Surrogate-model predictions

When the Ta_Ga-W_Ga pair in zinc-blende GaAs [F-43m] is calculated with ML-HSE06, the binding energy (positive if they attract) (Ta_Ga(0) + W_Ga(-1) → Ta_Ga–W_Ga(-1)) is 0.39 eV.